Crystal; Space group; System; Functional; Remark; Result
CdNi4O8; R-3m; at 300 K; ML-r²SCAN+U; -; lattice contribution to thermal conductivity in the isotopically pure limit 16.5 W/mK
Mn5O8; C2/m, #12; -; ML-r²SCAN+U; without LO-TO splitting; highest Γ-point phonon frequency 683 cm^-1
KSbSeS; P-1, #2; Mo replacing Se (Mo(Se)), growth conditions giving the lowest defect formation energy; ML-r²SCAN with HSE06 band edges; further charges may be stable; formation energy for EF in the middle of the band gap 3.84 eV
F-terminated diamond(111)–Au3Cu interface; -; -; ML-r²SCAN with HSE06 band edges; this method failed a lab check; n-type barrier height 1.14 eV
amorphous silicon aluminum lanthanum oxynitride (Al/(Si+Al+La) = 0.34, La/(Si+Al+La) = 0.04, N/(N+O) = 0.15); -; -; ML-HSE06; a learned potential made the glass; estimated electronic gap counting tail states 4.77 eV
amorphous Te0.62Ge0.19Se0.19; -; -; an ML model of a learned potential; -; mass density 5.09 g/cm^3
In4SbBi3(100) slab; I4/mmm, #139; -; ML-RPBE; -; RPBE-calculated nitrogen adsorption energy ΔE_N* 1.46 eV
monolayer WSi2N4 on a CoSi2(110) electrode; -; -; ML-r²SCAN+rVV10 with HSE06 band edges; this method failed a lab check; n-type barrier height 1.78 eV
fcc Ni; -; Y at infinite dilution; ML-r2SCAN; -; solution energy E_sol (elemental solute reference) 0.74 eV
Si0.875Ge0.125/InAs0.0625Sb0.9375 heterostructure, strained to Si0.5Ge0.5 (001); -; -; ML-HSE06 with spin–orbit coupling; this method failed a lab check; ΔEc (InAs0.0625Sb0.9375 relative to Si0.875Ge0.125) 0.06 eV
Nb3Ba on top of amorphous HfSiO4; -; -; ML-r2SCAN; "a learned potential made the glass; this method failed a lab check"; effective metal work function 3.63 eV
InAs0.25P0.75/In0.4375Al0.4375Ga0.125As0.1875P0.8125 heterostructure, strained to InP (001); -; -; ML-HSE06 with spin–orbit coupling; this method failed a lab check; ΔEc (In0.4375Al0.4375Ga0.125As0.1875P0.8125 relative to InAs0.25P0.75) 0.51 eV
Zn2SiS4; I-42m, #121; -; ML-r²SCAN+rVV10; -; direction-averaged phonon thermal conductivity of the isotopically pure crystal at 300 K from the Boltzmann transport equation with r2SCAN 13.5 W/mK
Mg2Au5Ga; Cmce, #64; -; ML-r2SCAN; -; bare plasma frequency ωpl 6.04 eV
amorphous Ta0.9N0.04H0.04O0.02 (mass density 2.529 g cm⁻³); -; -; ML-r²SCAN+rVV10; a learned potential made the glass; Young's modulus E 182 GPa
BaMg3ZnTe5; P2_13, #198; -; ML-r²SCAN+rVV10; -; electron effective mass 0.53 m₀